Estimates for ideal, clean interfaces

{"compound": "orthorhombic YSi(010)/fcc Pt(100) interface", "method": "estimated r²SCAN+rVV10", "work of separation per unit area [J/m²]": 4.5}
{"compound": "monoclinic NbTe2(20-1)/tetragonal Hf3Si2(110) interface", "method": "estimated r²SCAN+rVV10", "work of separation per unit area [J/m²]": 2.6}